{"compound": "F6Li2W", "space_group": "P4_2/mnm", "method": "ML-r2SCAN+U", "electron effective mass [m_e]": 21.7}
{"compound": "C4H14N2O10Te2V2", "space_group": "P-1", "method": "ML-r2SCAN+U+rVV10", "electron effective mass [m_e]": 8.9}
{"compound": "La2Ag2Te3O", "space_group": "P-1", "method": "ML-r2SCAN+rVV10", "electron effective mass [m_e]": 0.76}
{"compound": "HfMg2Se6Sn", "space_group": "R3", "method": "ML-r2SCAN", "electron effective mass [m_e]": 0.46}
{"compound": "Sn2[B2O4(OH)](OH)", "space_group": "P21/c", "method": "ML-r2SCAN", "electron effective mass [m_e]": 0.99}
{"compound": "O2SeY2", "space_group": "P-3m1", "method": "ML-r2SCAN, without spin-orbit coupling, over all directions", "electron effective mass [m_e]": 0.62}
{"compound": "NNa15O2Se14", "space_group": "P4/nbm", "method": "ML-r2SCAN+rVV10", "electron effective mass [m_e]": 0.65}
{"compound": "BaBiFMn", "space_group": "P4/nmm", "method": "ML-r2SCAN+rVV10", "electron effective mass [m_e]": 1.76}
{"compound": "Ga2SiTe6", "space_group": "C2/c", "method": "ML-r2SCAN+rVV10", "electron effective mass [m_e]": 0.66}
{"compound": "LuGaF6", "space_group": "R-3", "method": "ML-r2SCAN", "electron effective mass [m_e]": 0.57}
{"compound": "Cs4IO5", "space_group": "I4", "method": "ML-r2SCAN", "electron effective mass [m_e]": 2.12}
{"compound": "F9Mn2Rb3V", "space_group": "P-3m1", "method": "ML-r2SCAN+U", "electron effective mass [m_e]": 0.51}
{"compound": "Ag2F6GaLi", "space_group": "C2/c", "method": "ML-r2SCAN", "electron effective mass [m_e]": 0.55}
{"compound": "B9K4Se9", "space_group": "P-1", "method": "ML-r2SCAN+rVV10", "electron effective mass [m_e]": 1.09}
{"compound": "C20H20W2NiO10", "space_group": "P-1", "method": "ML-r2SCAN+rVV10", "electron effective mass [m_e]": 9.7}
{"compound": "MgO12P4V", "space_group": "C2/c", "method": "ML-r2SCAN+U", "electron effective mass [m_e]": 0.55}
{"compound": "At6Br12Cs3NpTa2", "space_group": "R-3m", "method": "ML-r2SCAN+rVV10", "electron effective mass [m_e]": 3.9}
{"compound": "BaSe3Zr", "space_group": "P6_3/mmc", "method": "ML-r2SCAN+rVV10", "electron effective mass [m_e]": 0.28}
{"compound": "B2HfO6Sr", "space_group": "R-3", "method": "ML-r2SCAN", "electron effective mass [m_e]": 1.52}
{"compound": "Br6HgLi2Na2", "space_group": "C2/m", "method": "ML-r2SCAN+rVV10", "electron effective mass [m_e]": 0.60}
{"compound": "RbNaHfO3", "space_group": "C2/c", "method": "ML-r2SCAN", "electron effective mass [m_e]": 0.48}
{"compound": "HKO7Se2", "space_group": "P2_1/c", "method": "ML-r2SCAN", "electron effective mass [m_e]": 0.71}
{"compound": "FH3O2Zn3", "space_group": "P-1", "method": "ML-r2SCAN+U", "electron effective mass [m_e]": 0.45}
{"compound": "AcAlO6W", "space_group": "P-31c", "method": "ML-r2SCAN", "electron effective mass [m_e]": 1.45}